Machine-learning estimates, not calculations

According to estimated HSE06, the nearest-neighbour configuration of substitutional I on the O site and one H atom in an interstitial position in wurtzite BeO has a stabilization energy of the pair in I_O(+1) + H_i(+1) → I_O–H_i(+2) of -0.23 eV.

At the surrogate HSE06 level, interstitial Cu next to a Si_i interstitial in diamond cubic Si in Fd-3m shows a binding energy of the -1 complex of 1.59 eV.

At the ML-estimated HSE06 level, chlorine substituting for phosphorus next to a beryllium interstitial in zinc-blende GaP shows a pair binding energy at total charge +1 of 0.74 eV.

According to ML-HSE06, Ag on Ga's site next to Mg on Ga's site in hexagonal GaN has a binding energy associated with Ag_Ga(+1) + Mg_Ga(-1) → Ag_Ga–Mg_Ga(0) of 0.56 eV.